{"formula": "RuBe2H6", "sg": "R-3", "xc": "ML-r2SCAN", "low-frequency dielectric constant": 7.7}
{"formula": "ReFeMn₂O₆", "sg": "R3", "xc": "ML-r²SCAN+U and HSE06", "low-frequency dielectric constant": 24.0}
{"formula": "CaLa4Cu4MoO12", "sg": "P21/m", "xc": "ML-r²SCAN+U and HSE06", "low-frequency dielectric constant": 20.4}
{"formula": "CoNaPO₄", "sg": "P2₁/c", "xc": "ML-r²SCAN+rVV10", "low-frequency dielectric constant": 5.47}
{"formula": "Na₂KI₃O₉", "sg": "I4̄m2", "xc": "ML-r2SCAN", "low-frequency dielectric constant": 8.2}
{"formula": "Cr₃Lu₂O₁₂", "sg": "C2/c", "xc": "ML-r2SCAN", "low-frequency dielectric constant": 11.2}
{"formula": "AsPO₅", "sg": "Pmmn", "xc": "ML-r²SCAN+rVV10", "low-frequency dielectric constant": 8.2}
{"formula": "Mg4CdS5", "sg": "I4/m", "xc": "ML-r²SCAN and r²SCAN+rVV10", "low-frequency dielectric constant": 17.7}
{"formula": "Ga₃Se₄", "sg": "P3̄m1", "xc": "ML-HSEsol", "low-frequency dielectric constant": 10.1}
{"formula": "NaMn5S8", "sg": "P1", "xc": "ML-r2SCAN", "low-frequency dielectric constant": 19.9}
{"formula": "Sc₅CuSe₈", "sg": "F4̄3m", "xc": "ML-r2SCAN", "low-frequency dielectric constant": 15.6}
{"formula": "wolframite WNiO₄", "xc": "ML-PBEsol+U", "low-frequency dielectric constant": 15.7}
{"formula": "ordered K₀.₅Na₀.₅InS₂", "sg": "R3̄m", "xc": "ML-r²SCANh", "low-frequency dielectric constant": 11.8}
{"formula": "Pt₃Ba₂O₈", "sg": "C2/c", "xc": "ML-r2SCAN", "low-frequency dielectric constant": 10.5}
{"formula": "BaSmO₃Cl", "sg": "C2/m", "xc": "ML-r2SCAN", "low-frequency dielectric constant": 12.2}
{"formula": "Ti₆Na₂Ge₃TeO₂₂", "sg": "P1̄", "xc": "ML-r2SCAN", "low-frequency dielectric constant": 23.4}
{"formula": "Ga₁₂Zr₃Sr₁₄O₃₈", "sg": "Cmc2₁", "xc": "ML-r²SCAN+rVV10", "low-frequency dielectric constant": 14.5}
{"formula": "Bi₆Ca₃Sb₂As₄O₂₁", "sg": "P1̄", "xc": "ML-r2SCAN", "low-frequency dielectric constant": 18.0}
{"formula": "SnFeSbO₆", "sg": "P2₁2₁2₁", "xc": "ML-r²SCAN+U and HSE06", "low-frequency dielectric constant": 13.8}
{"formula": "TiGaAgO₄", "sg": "R3c", "xc": "ML-r2SCAN", "low-frequency dielectric constant": 9.1}
{"formula": "Nb2Cd3Cu6Se11", "sg": "P-1", "xc": "ML-r2SCAN", "low-frequency dielectric constant": 10.2}
{"formula": "CeSrNa₂S₄", "sg": "P2/m", "xc": "ML-r2SCAN", "low-frequency dielectric constant": 14.7}
{"formula": "SrHo₂S₄", "sg": "Fd3̄m", "xc": "ML-r²SCAN and r²SCAN+rVV10", "low-frequency dielectric constant": 11.2}
{"formula": "Al₂Mg₂Si₆C₇O₃", "sg": "P3̄m1", "xc": "ML-r2SCAN", "low-frequency dielectric constant": 11.3}
{"formula": "Ca2P6O17", "sg": "P21", "xc": "ML-r2SCAN", "low-frequency dielectric constant": 6.05}
{"formula": "Sr₂C", "sg": "Fm3̄m", "xc": "ML-r2SCAN", "low-frequency dielectric constant": 24.5}
{"formula": "HgK₆Te₄", "sg": "P6₃mc", "xc": "ML-r²SCAN and r²SCAN+rVV10", "low-frequency dielectric constant": 7.6}
{"formula": "Ta₂Sr₂O₇", "sg": "C2/m", "xc": "ML-r2SCAN", "low-frequency dielectric constant": 8.0}
{"formula": "C₄H₁₀ONBr", "sg": "P2₁/c", "xc": "ML-r2SCAN", "low-frequency dielectric constant": 4.43}
{"formula": "CdAg₂SiS₄", "sg": "I4̄2m", "xc": "ML-r²SCANh", "low-frequency dielectric constant": 8.5}
{"formula": "ZrAg₂TeO₆", "sg": "P2₁/c", "xc": "ML-r2SCAN", "low-frequency dielectric constant": 25.0}
{"formula": "ZnBr₂·H₂O", "sg": "Pnma", "xc": "ML-r²SCAN and r²SCAN+rVV10", "low-frequency dielectric constant": 5.61}